Surrogate-model predictions

compound & space group & system & method & remark & result \\
\hline
wurtzite AlN & P63mc & Ni on Al's site next to Si on Al's site & ML-predicted HSE06 & - & binding energy with pair and constituents neutral 4.72 eV \\
bixbyite In2O3 & - & Mg on the In sublattice next to the Y_In substitutional defect & ML-HSE06 & shallow levels aren't counted & E(+1/0) − E_VBM 0.47 eV \\
ZrO2 & P42/nmc & Ge migration by the interstitial mechanism, tetragonal, charge +4 & surrogate HSE06 & - & migration barrier 2.44 eV \\
litharge-type SnO & - & complex of Mo substituting for Sn and Na at a Sn site & ML-HSE06 & shallow levels aren't counted & thermodynamic +1/0 level above the valence band 0.61 eV \\
wurtzite GaN & - & Sr on Ga's site next to interstitial F & ML-HSE06 & - & binding energy of the complex formed via Sr_Ga(-1) + F_i(-1) → Sr_Ga–F_i(-2) 0.31 eV \\
diamond-cubic Ge & Fd-3m & Na_Ge-F_i complex & surrogate HSE06 & - & pair binding energy at total charge 0 1.55 eV \\
zinc-blende ZnSe & - & carbon substituting for selenium paired with a lithium atom occupying a zinc site & surrogate HSE06 & shallow levels aren't counted & transition level above valence band (-1/-2) 1.2 eV \\
BAs & - & Ge atom at an interstitial site with charge 0, zinc-blende & ML-HSE06 & - & long-range migration barrier 1.52 eV \\
diamond cubic Si & Fd-3m & Ag occupying one Si site directly beside the O_Si substitutional defect & ML-predicted HSE06 & - & binding energy (positive if they attract) (Fermi level at the conduction band's bottom) 2.39 eV \\
polar orthorhombic HfO2 & - & first-neighbour pair formed by the Ni interstitial and the Ag_Hf substitutional defect & ML-predicted HSE06 & - & binding energy in the neutral charge state 5.23 eV \\
4H-SiC & - & interstitial Ni next to the In-on-C substitution & estimated HSE06 & shallow levels aren't counted & transition level for +2/+1 relative to the VBM 0.46 eV \\
α-Al2O3 & R-3c & substitutional Ni on the Al site next to the Cl_O substitutional defect & ML-HSE06 & - & binding energy for all-neutral constituents 7.17 eV \\
beta-Si3N4 & - & C at a site normally held by N and one B atom in place of a host Si atom on neighbouring sites & surrogate HSE06 & - & complex binding energy, B_Si(0) + C_N(+1) → B_Si–C_N(+1) 1.49 eV \\
2H-MoS2 & P63/mmc & N_S-Y_Mo pair & estimated HSE06 & - & fixed-charge binding energy (q = -2) 0.1 eV \\
c-BN & - & Li on B's site next to Zr on B's site & ML-estimated HSE06 & - & energy gain upon Li_B(-1) + Zr_B(+1) → Li_B–Zr_B(0) 1.51 eV \\
ZnO & - & Se on interstitial sites with charge -2, wurtzite & ML-estimated r2SCAN & - & rate-limiting migration barrier 1.12 eV \\
cubic Y2O3 & Ia-3 & vacancy of O next to interstitial Ni & surrogate HSE06 & - & charge-conserving binding energy for v_O(0) + Ni_i(0) → v_O–Ni_i(0) 0.73 eV \\
garnet Y3Al5O12 & - & C_O with a neighbouring V_O, q = -2 & ML-predicted r2SCAN & - & rate-limiting migration barrier 3.46 eV \\
diamond & - & nearest-neighbor pair of a sodium interstitial and an As_C substitution & surrogate HSE06 & shallow levels aren't counted & (+2/+1) level measured from the valence band maximum 3.44 eV \\
zinc-blende GaAs & F-43m & O on the As sublattice paired with the Mn-on-Ga substitution at nearest-neighbour distance & ML-HSE06 & - & pair binding energy at total charge +1 0.65 eV \\
Hf0.5Zr0.5O2 in hafnia's polar orthorhombic form, with Hf and Zr in alternate (001) planes & - & substitutional Mg on the Zr site and La on the Zr sublattice side by side & ML-estimated HSE06 & - & binding energy for E_F pinned at the conduction band's bottom -0.16 eV \\
zinc-blende ZnS & - & vacancy on the Zn sublattice and Si substituting for S on neighbouring sites & surrogate HSE06 & - & binding energy in the neutral charge state 2.51 eV \\
2H-WSe2 & - & Mn on the W sublattice directly beside the Cu-on-W substitution & ML-HSE06 & shallow levels aren't counted & -1/-2 level, VBM-referenced 0.93 eV \\
rock-salt MgO & - & nearest-neighbor pair of a K_i interstitial and C replacing an O atom & ML-predicted HSE06 & shallow levels aren't counted & (+7/+5) level measured from the valence band maximum 0.49 eV \\